TaCoRhGa (I-4m2, tetragonal), (1110)-oriented surface / an ML model of the study of adsorption in HSE06 (starting from r2SCAN's structures) / F adsorption energy (HSE06) -1.65 eV
LaOH (F-43m) / ML-r2SCAN / effective mass of electrons 1.09 m₀
Ba9InP11 (I-42d, tetragonal), (102)-oriented surface / ML-r2SCAN+rVV10 / VBM depth below vacuum 2.90 eV
CaPtGa2 (Cmcm), (010) surface / ML-r2SCAN / work function φ 2.69 eV
Na3NiBr8 (C2/m, monoclinic) / ML-r2SCAN+U+rVV10 / heat of formation -0.92 eV/atom
ordered Mg0.5Cd0.5S (P3m1, trigonal) / ML-r2SCAN / average linear thermal expansion coefficient at 300 K 4.6 ppm/°C
SrCaGe2O6 (Pmc21), (211) surface, from the bulk band edges / ML-HSE06 / VBM depth below vacuum 7.54 eV
a-Si20.7P13.8O44.5N21 / ML-r2SCAN+rVV10 (remark: a learned potential made the glass) / Young's modulus E 104 GPa
YScO3/SrZr0.5Hf0.5O3 heterojunction, pseudomorphic on K0.5Na0.5TaO3(001) / an ML model of a dielectric-dependent hybrid+SOC (remark: this method failed a lab check) / valence band step from SrZr0.5Hf0.5O3 to YScO3 0.55 eV
Ag5BiSe6 (C2/m, monoclinic), neutral Se vacancy, Se-rich / ML-r2SCAN / defect formation energy 0.59 eV
KLiPrTaO5 (P4/nmm) / ML-r2SCAN / static dielectric constant ε0 13.8
YF3(010) grown on AuSn(0001) / ML-r2SCAN+rVV10 (remark: this method failed a lab check) / separation work 0.39 J m-2